Crystal, Symmetry, Theory, Remark, Result
tetragonal Ti8Co3Ag, P4/mmm, ML-r2SCAN, -, formation energy -0.19 eV per atom
monoclinic Li4CeTe4, C2/m, ML-r2SCAN, -, hole mass 1.31 m_e
Sr2CuSbSe4, C2/c, ML-r2SCAN+rVV10, -, hole mass 1.43 m_e
amorphous (Al2O3)0.299(HfO2)0.545(ZrO2)0.156, -, ML-r2SCAN+rVV10, a learned potential made the glass, formation energy -3.51 eV/atom